Sr2Ni2ZrO5 (space group C2/m), at 300 K by ML-r2SCAN meta-GGA -> median lifetime (heat carriers) 5.2 ps
cesium magnesium chloride (space group P6₃/mmc), for T = 300 K by ML-r2SCAN+rVV10 -> median lifetime (heat carriers) 2.03 ps